These calculated values have been blurred a little, so none is exact.

Property: intergranular segregation free energy; system: Ir alloyed with C (T = 900 K); approximate DFT-r2SCAN value: about -1.4 eV.
For reference, the approximate r2SCAN+rVV10 with HSE06 band edges VBO (C relative to MgTe) for cubic C (111)/hexagonal MgTe (10$\bar{1}$0) is about -0.69 eV.
The approximate DFT-HSE06 complex binding energy (energy released on pairing) for N$_{O}$ (q = +2) + Nb$_{Zr}$ (q = +1) → (N$_{O}$-Nb$_{Zr}$) (q = +3) for a complex of a Nb-on-Zr substitution and a N-on-O substitution in monoclinic zirconium oxide is about -0.3 eV.
Q: What is the approximate DFT-r2SCAN upper limit of the migration energy for three-dimensional diffusion for Ga hopping between interstitial positions in α-quartz germanium oxide (q=+3)? A: 1.33 eV.
In the approximate r2SCAN+rVV10 with HSE06 band edges description of monoclinic Bi$_2$Se$_3$O$_{10}$ (110)/rhombohedral SnSb$_2$Te$_4$ (0001), the CBO (Bi$_2$Se$_3$O$_{10}$ relative to SnSb$_2$Te$_4$) is 1.89 eV.
Result for Tl in place of Ge or Si at the interface of Si0.75Ge0.25 on Si(110) (1.19×10¹⁴ per cm²) (remark: the alloy is an ordered stand-in), approximate DFT-HSE06 level, segregation energy from bulk Si$_{0.75}$Ge$_{0.25}$: 0.1 eV.
For the electron Schottky barrier for the interface between ZrAs and AlGaN$_2$ (000$\bar{1}$) (remark: this method failed its lab check), the approximate r2SCAN with HSE06 band edges value is 0.54 eV.
If approximate DFT-r2SCAN is used for a complex of a Ti-on-Si substitution and a S-on-C substitution in 4H-carborundum, the resulting complex binding energy (energy released on pairing) for S$_{C}$ (q = +2) + Ti$_{Si}$ (q = 0) → (S$_{C}$-Ti$_{Si}$) (q = +2) is about 0.8 eV.
Within the approximate r2SCAN with HSE06 band edges approximation, the electron Schottky barrier for the interface between NiSi$_2$ and β-Ga$_2$O$_3$ (100) (remark: this method failed its lab check) takes the value 0.49 eV.
Approximate DFT-r2SCAN | diffusion of the Mn$_{Ag}$-V$_{Ag}$ complex in fcc elemental silver | binding energy of the solute-vacancy pair (positive when bound) | about 0.0 eV
